Neural-network predictions for materials that may not exist (not simulated directly)

Ir (001) on top of wolframite-structured InTaO4 (−111) by ML-r²SCAN+rVV10 with HSE06 band edges → electron barrier 2.36 eV